Estimated by a model fitted to DFT

| formula | method | remark | result |
|---|---|---|---|
| W2B(101) on an Ir(110) substrate | ML-estimated r2SCAN+rVV10 | - | ideal work of separation (W_sep) 7.3 J/m^2 |
| Pd(111)/Sc-terminated ScB2(0001) (aluminium diboride structure) interface | ML-estimated r2SCAN+rVV10 | this method has passed no lab check, and failed one on pairs that react | separation work 5 J/m^2 |
| V(100) on a LiI(100) substrate | ML-estimated r2SCAN+rVV10 | this method failed a lab check: work of separation | ideal work of separation (W_sep) 0.7 J/m^2 |
| TbZn(100) on a W2B(101) substrate | ML-estimated r2SCAN+rVV10 | - | ideal work of separation (W_sep) 4.1 J/m^2 |
| Ac(111) on a ScAl3(100) substrate | ML-estimated r2SCAN+rVV10 | - | ideal work of separation (W_sep) 2.1 J/m^2 |
| LiZn(100) on a CoPt(001) substrate | ML-estimated r2SCAN+rVV10 | - | ideal work of separation (W_sep) 3.3 J/m^2 |
| NiAl(110) on a LaH2(111) substrate | ML-estimated r2SCAN+rVV10 | - | ideal work of separation (W_sep) 1.8 J/m^2 |
| Pm-3m FeRh(110) on Cmc21 Rb2Se3(110) | ML-estimated r2SCAN+rVV10 | this method failed a lab check: work of separation | ideal work of separation (W_sep) 1.5 J/m^2 |